Predictions of a model fitted to DFT (not calculations):

[ML-DFT-r2SCAN] LuBe3Ni12Pd2 (Cmm2, #35): free-carrier plasma frequency = 3.32 eV
[ML-DFT-r2SCAN] RuZn3 (I4/mmm, #139): free-carrier plasma frequency = 3.51 eV
[ML-DFT-r2SCAN] CuCaGe (Pnma): free-carrier plasma frequency = 3.66 eV
[ML-DFT-r2SCAN] BaGe2Ag (P4mm): free-carrier plasma frequency = 3.81 eV